rhombohedral Gd₂SeBr₂ (space group R3̄m) | ML-r²SCAN+D4 | density of states at the Fermi level 0.314 per eV per atom